Surrogate-model predictions for materials that may not exist (not simulated directly)

ML-GGA-PBEsol run on (131)-oriented orthorhombic GaSrBaSi surface [#38] finished: surface energy σ = 0.61 J m-2
ML-r²SCAN+rVV10 run on trigonal UNpK6Te8 [#143] finished: valence-band hole effective mass = 4.5 m_e
ML-r²SCAN and HSE06 run on Sr4GdRuO8 [Pmn21] finished: optical permittivity ε_opt = 4.18
ML-r²SCAN run on Al3Pd on top of a-HfSiO4, interfacial oxygen 4.5 nm⁻² (remark: a learned potential made the glass) finished: work of adhesion Wad for rigid separation = 1.93 J m-2
ML-r²SCAN and HSE06 run on monoclinic Bi2Fe3MnF17 [#12] finished: optical permittivity ε_opt = 2.61
ML-r²SCAN run on Sc3In2Al [P4/mmm] finished: Drude plasma frequency = 3.52 eV
ML-r²SCAN+rVV10 with HSE06 band edges run on tetragonal YSi2(001) on top of orthorhombic SrCaSn(100), fit 3 (remark: this method failed a lab check) finished: Ec − EF at the interface = 0.56 eV
ML-r²SCAN run on amorphous Ge13Se68S19 (remark: a learned potential made the glass) finished: ε(0) = 7.03